# ML estimates for real and hypothetical materials

BaPd2Zn2 (I4/mmm, no. 139), barium vacancy hopping, path: the easiest; ML-r2SCAN on a learned potential's paths; migration barrier: 1.40 eV